amorphous As27S25Te48 by an ML model of a learned potential -> dens. 4.74 g/cm³
Bi2Au3Rb2Cs in R-3m by ML-r²SCAN -> static εr 14.8
Ga8Sr3 in Immm by ML-r²SCAN -> E_f -0.53 eV per atom
ML gallium(II) sulfide supported on purple plague (111) by ML-r2SCAN+rVV10 with HSE06 band edges (remark: this method failed a lab check) -> Schottky barrier height for electrons 0.58 eV
a-GeMgON (31.3 at.% Ge, 8.8 at.% Mg, 37.2 at.% O and 22.8 at.% N) by ML-HSE06 (remark: a learned potential made the glass) -> estimated energy gap including band tails 3.47 eV
cubic magnesium sulfide (100) deposited on monoclinic arsenic triselenide (010) by ML-r2SCAN+rVV10 with HSE06 band edges -> valence band offset of MgS with respect to As2Se3 -0.27 eV
Hf4MoS4 in I4/m, (001) surface by ML-r²SCAN -> work function 3.19 eV
C10H15NO2 in P-1 by ML-GW (G0W0@r2SCAN) -> estimated bandgap 6.48 eV
ZrGa2 deposited on silicon (001), with Al segregated at the interface by ML-r2SCAN with HSE06 band edges (remark: this method failed a lab check) -> Schottky barrier height for electrons 0.33 eV
As2TeSeS in P2_1/m by ML-r²SCAN -> E_f -0.05 eV per atom
AlAu6Zr2 in C2/m by ML-r²SCAN -> intrinsic resistivity at 300 K 33.3 μΩ·cm
CdSr2S3 in Pnma, (1 0 1)-oriented surface by ML-r²SCAN -> surface formation energy 0.61 J/m2
BeCs3F5 in I4/mcm by ML-r²SCAN -> hole mass 4.3 m₀
NiFeTi6 in I4/mmm, (2 1 3)-oriented surface by ML-r²SCAN -> surface formation energy 2.11 J/m2
GaCo2Zr2As in I-42d by ML-r²SCAN (remark: without LO-TO splitting) -> highest phonon wavenumber at q = 0 (without LO–TO splitting) 275 cm^-1
α-SrTa2O6 (100) contacted by body-centered cubic tantalum (111) by ML-r2SCAN+rVV10 with HSE06 band edges (remark: this method failed a lab check) -> Schottky barrier height for electrons 0.29 eV